Estimates from a network trained on simulations for possibly hypothetical materials (not simulated directly)

ML-DFT-r2SCAN gives the interface between ErZn12 and AlN(0001) an interface energy of 1.82 J/m².

ML-HSE06+SOC predicts that the SiGe (Ge content 93.75%)/SiGe (Ge content 96.875%) heterojunction on a (110) Si0.5Ge0.5 substrate (remark: this method failed a lab check) has a hole barrier from the first layer into the second of -0.03 eV.